Surrogate-model predictions

[estimated r2SCAN+rVV10] BaNbO3(100) on TaN(10-10) (P-6m2): work of separation (WoS) = 2.3 J/m²